README: all listed values are machine-learned estimates of what the stated method would give and should not be cited as calculations or measurements. Some random noise has been added.

Within the ML-hybrid DFT (HSE06) approximation, the association energy (neutral defects, energy cost of separating the pair) for interstitial Cu next to interstitial vanadium in diamond-cubic Ge (Fd-3m) takes the value 0.65 eV.
We consider sodium in an interstitial position paired with ruthenium in an interstitial position in Si-I, for which the ML-hybrid DFT (HSE06) binding energy (positive if they attract) (between neutral defects) is 0.41 eV.
With exchange and correlation described by ML-hybrid DFT (HSE06), the total cluster binding energy for a monovacancy with three Bi and one In substituted in its first shell in diamond-cubic Ge (Fd-3m) (remark: all defects neutral) is 5.7 eV.
Estimated neutral-interstitial binding energy for an interstitial palladium atom attached to a dopant-vacancy complex of composition N3V in Si (silicon) (ML-hybrid DFT (HSE06)): 2.1 eV.
What does ML-hybrid DFT (HSE06) give for the binding energy (positive if they attract) (between neutral defects) of a defect pair of Hf at an interstitial site and substitutional Hf (Hf_i–Hf_Si) in silicon? 1.0 eV.
The binding energy (positive if they attract) (between neutral defects) obtained with ML-hybrid DFT (HSE06) for a pair made of a substitutional La impurity and interstitial F in elemental silicon is about 2.13 eV.
For a system consisting of the Te_{Si}–Ti_{i} complex in silicon (Si), the ML-hybrid DFT (HSE06) association energy (neutral pair from neutral constituents, positive means attraction) is 0.5 eV.
Using ML-hybrid DFT (HSE06), we find that the binding energy E_b for neutral defects (positive means attraction) for the Mo-Ni pair (Mo_Si–Ni_i) in diamond cubic Si (Fd-3m, #227) is 1.40 eV.
The ML-hybrid DFT (HSE06) data give the binding energy (positive if they attract) (between neutral defects) for a pair made of selenium on a lattice site and titanium on a lattice site (Se_Si–Ti_Si) in diamond cubic Si as about 1.4 eV.
Method: ML-hybrid DFT (HSE06); property: binding energy of the complex (neutral defects, > 0 is attractive); structure: Ta incorporated on the Ge sublattice neighboring Na incorporated on the Ge sublattice in zinc-blende SiGe (F-43m, an ordered alloy); value: 1.3 eV.
ML-hybrid DFT (HSE06) predicts the binding energy (positive if they attract) (between neutral defects) for interstitial sulfur adjacent to a bismuth-on-germanium substitution in zinc-blende SiGe (an ordered alloy) to be 0.9 eV.
According to ML-hybrid DFT (HSE06), the sequential binding energy (energy with which the preformed neutral cluster holds one further neutral interstitial) for the defect in diamond-cubic Ge (Fd-3m) made by adding manganese at an interstitial site to the vacancy-dopant cluster Bi3V equals about 1.4 eV.
In the ML-hybrid DFT (HSE06) description of a vacancy of Ge next to Pd on Ge's site in diamond-cubic Ge (Fd-3m), the binding energy (positive if bound) for neutral defects is about 2.0 eV.
If ML-hybrid DFT (HSE06) is used for a vacancy with three Mg on neighbouring lattice sites in diamond-cubic Ge (Fd-3m) with interstitial platinum attached (remark: all defects neutral), the resulting interstitial-to-cluster binding energy is 2.3 eV.
The ML-hybrid DFT (HSE06) data give the overall binding energy for a complex of one vacancy and two Bi and one Si on adjoining lattice sites in germanium (remark: all defects neutral) as 3.3 eV.
The predicted sequential binding energy (energy with which the preformed neutral cluster holds one further neutral interstitial) for the complex formed when a single aluminum interstitial joins a vacancy decorated with four Bi on adjacent substitutional sites in Ge (germanium), using ML-hybrid DFT (HSE06), is about 1.3 eV.
This section concerns La on Ge's site next to interstitial Zn in zinc-blende SiGe (F-43m, an ordered alloy), whose binding energy (isolated defects minus complex) for neutral defects in ML-hybrid DFT (HSE06) is 2.7 eV.
ML-hybrid DFT (HSE06) complex binding energy (neutral defects, isolated defects minus complex) for Ta$_\text{Ge}$–Ru$_\text{i}$ in diamond-cubic germanium (Fd$\bar{3}$m): 1.5 eV.
